Neural-network predictions for possibly hypothetical materials (not calculations).

Within ML-DFT-r2SCAN, Li$_2$Nd$_2$As$_3$ [Cmcm] is found to have an ε$_2$ at 2 eV excluding the intraband (Drude) term of 7.9.
Ni2RhPt [I-4m2] was studied in ML-DFT-r2SCAN, where its ε$_2$ at 2 eV excluding the intraband (Drude) term equals 29.4.
Within ML-DFT-r2SCAN, PdSbSe$_3$ [Pnma] is found to have an ε$_2$ at 2 eV excluding the intraband (Drude) term of 18.8.
La$_2$Mn$_2$Hf [Cmmm] was studied in ML-DFT-r2SCAN, where its ε$_2$ at 2 eV excluding the intraband (Drude) term equals 20.9.